Estimates from a network trained on simulations for materials that may not exist (not calculations)

ML-r2SCAN meta-GGA predicts that Co2Si on Si(111), with segregated Al has an interfacial energy γ of 0.24 J/m². ML-r2SCAN meta-GGA gives Ti2Ni2TeSeO12 (P-1) a G of 73 GPa.